Estimates for ideal, clean interfaces

[surrogate r²SCAN+rVV10] Ca (100)/OsAl2 (110) (remark: this method failed a lab check: work of separation): interface separation energy = 2.23 J m⁻²
[surrogate r²SCAN+rVV10] Pnma NiSi(001) on P42/mnm MoO2(001): interface separation energy = 2.47 J m⁻²